Output of a DFT surrogate for materials that may not exist.

When 6H-SiC (0001) covered by IrSi is calculated with ML-r2SCAN with HSE06 band edges (remark: this method failed a lab check), the electron barrier is 1.65 eV. We ran ML-r2SCAN+rVV10 on CuC4H4O4·H2O (space group Pmn21) and found that its energy of formation is -0.71 eV/atom. We ran ML-DFT-PBEsol on orthorhombic PtNi$_{2}$Ta (space group Pmn2$_{1}$) and found that its energy of formation is -0.50 eV/atom. We ran ML-r2SCAN+rVV10 on amorphous Ge$_{0.06}$Sb$_{0.41}$Te$_{0.31}$Se$_{0.22}$ (remark: a learned potential made the glass) and found that its density is 5.61 g/cm³.